| formula | symmetry | system | functional | remark | result |
|---|---|---|---|---|---|
| Bi (0001)/LaAlO3 (10−10) (rhombohedral perovskite structure) interface | - | - | ML-r2SCAN+rVV10 with HSE06 band edges | - | Schottky barrier height for electrons 2.05 eV |
| Mg2Pt5Zn | I4/mmm | - | ML-r2SCAN meta-GGA | - | estimated bandgap 0.00 eV |
| AgGa2NaCl8 | I-4 | - | ML-r2SCAN+rVV10 | - | hole effective mass mp* 11.1 m_e |
| AlAs0.875P0.125/Si0.875Sn0.125 on Ge(110) | - | - | ML-HSE06+SOC | this method failed a lab check | conduction band step from the first layer to the second layer -0.29 eV |
| Tb3CuSnS7 | P63 | Sn on Tb's site, in the growth that favours it most | ML-r2SCAN with HSE06 band edges | further charges may be stable | defect formation enthalpy with the Fermi energy at midgap 0.60 eV |
| a-Si0.62Ta0.29Sc0.09O1.83N0.18 | - | - | ML-r2SCAN meta-GGA | a learned potential made the glass | form. energy -2.78 eV atom⁻¹ |
| Mg3TeSe2 | Cc | point defect Co_{Se} | ML-r2SCAN+rVV10 with HSE06 band edges | further charges may be stable | E(0/1−) - E_VBM 2.32 eV |
| Mo2EuTlO8 | P4/nnc | at a temperature of 300 K | ML-r2SCAN meta-GGA | - | lattice thermal conductivity without isotope scattering 1.09 W m⁻¹ K⁻¹ |
| YRbSSe | R3m | (11-20) face | ML-r2SCAN meta-GGA | - | γ_surf 0.57 J/m^2 |
| VTi7N8 | Fm-3m | (110) face | an ML model of the study of adsorption in HSE06+D4 (starting from r2SCAN's structures) | - | adsorption energy E_ads of CO calculated using HSE06 with the D4 dispersion correction -1.92 eV |
| a-MgO–SiO2–TiO2–Al2O3 (54.1 mol% MgO, 36.7 mol% SiO2, 7.1 mol% TiO2, 2 mol% Al2O3) | - | - | ML-HSE06 hybrid DFT | a learned potential made the glass | estimated electronic band gap taking tail states into account 4.76 eV |
| Zn3Au2PtTi2Hf | Amm2 | - | ML-r2SCAN meta-GGA | - | heat of formation -0.53 eV atom⁻¹ |